Estimated by a model fitted to DFT

2H-WSe2, Ti_W-H_i pair by surrogate HSE06 (remark: shallow levels aren't counted) -> transition level for 0/-1 relative to the VBM 0.25 eV
quartz (SiO2) (space group P3221), Ge on Si's site next to interstitial N by ML-predicted HSE06 (remark: shallow levels aren't counted) -> transition level for +1/0 relative to the VBM 2.61 eV
o-HfO2 (space group Pca21), Nb on Hf's site next to Y on Hf's site by ML-estimated HSE06 (remark: shallow levels aren't counted) -> depth of the 0/-1 level below the CBM 2.08 eV
hafnon, HfSiO4, P_O substitutional defect and one Y atom in place of a host Hf atom on neighbouring sites by ML-estimated HSE06 -> pair binding energy (P_O(+7) + Y_Hf(-1) → P_O–Y_Hf(+6)) 2.36 eV
2H-AlN, substitutional N on the Al sublattice paired with Sc replacing an Al atom by ML-estimated HSE06 -> pair binding energy for a Fermi level at the valence band's top 0.33 eV
zinc-blende ZnTe, nearest-neighbor pair of interstitial K and In on the Zn site by estimated HSE06 (remark: shallow levels aren't counted) -> +2/0 level, VBM-referenced 2.16 eV
alpha-GaN, substitutional P on the N site adjacent to Cl at a site normally held by N by estimated HSE06 -> binding energy (positive if they attract) (Cl_N(+2) + P_N(0) → Cl_N–P_N(+2)) -0.01 eV
cubic BN, Se atom occupying a N site next to a Li atom at an interstitial site by surrogate HSE06 -> binding energy (positive if they attract) (Se_N(+1) + Li_i(+1) → Se_N–Li_i(+2)) -0.76 eV
zinc-blende GaAs (space group F-43m), B at a site normally held by Ga as a nearest neighbour of substitutional Nb on the Ga site by ML-estimated HSE06 -> binding energy with the Fermi level at the conduction band's bottom 0.07 eV
4H-SiC (space group P63mc), Ge in place of one C atom beside a Bi_C substitution by ML-predicted HSE06 (remark: shallow levels aren't counted) -> +1/-1 level below the conduction band minimum 0.55 eV
zinc-blende GaP (space group F-43m), In on Ga's site next to Y on Ga's site by ML-predicted HSE06 -> binding energy (positive if they attract) (In_Ga(0) + Y_Ga(0) → In_Ga–Y_Ga(0)) -0.02 eV
monoclinic Ga2O3, one Nb atom in place of a host Ga atom and N at a site normally held by O on neighbouring sites by surrogate HSE06 -> binding energy (positive if they attract) (N_O(-1) + Nb_Ga(+1) → N_O–Nb_Ga(0)) 0.65 eV